Learned estimates of DFT results for known or invented materials (not first-principles results).

ML-HSE06 run on K3YIr2Te6 (space group C2/m) finished: electronic part of the relative permittivity (ε_el) = 8.4